Estimates for ideal, clean interfaces

| Compound | Functional | Remark | W<sub>sep</sub> [J/m^2] |
|---|---|---|---|
| SrTl(110) [Pm-3m] grown on PbClF(001) [P4/nmm] | surrogate r2SCAN+rVV10 | this method failed a lab check: work of separation | 0.85 |
| Pm-3m CoAl(110) on P63/mmc Ho(0001) | surrogate r2SCAN+rVV10 | - | 3.35 |
| R-3m MoB2(10-11) on Pnma Ni2Ge(100) | surrogate r2SCAN+rVV10 | - | 3.89 |
| Ta<sub>2</sub>C(0001) [P-3m1] grown on NbGa<sub>3</sub>(001) [I4/mmm] | surrogate r2SCAN+rVV10 | - | 4.8 |